Output of a DFT surrogate for possibly hypothetical materials.

We ran ML-r²SCAN with HSE06's shift on amorphous Hf71Sc23Si6 oxide (remark: a learned potential made the glass; this method failed a lab check) and found that its estimated optical band gap (Tauc) is 5.52 eV. We ran ML-r²SCAN+rVV10 on bilayer PdTeSe (remark: this method failed a lab check) and found that its work of separation is 0.597 J/m2. We ran ML-r2SCAN meta-GGA on the Cu1 Ga1 Hg2 S4(100) surface in I$\bar{4}$, #82 (from the bulk band edges) and found that its ionization potential is 5.31 eV. When the (1-30) surface of SrGd2Be3Si12S31 in P-1 is calculated with an ML model of the study of adsorption in HSE06 (starting from r²SCAN's structures), the ΔE_H* (HSE06) is 0.44 eV.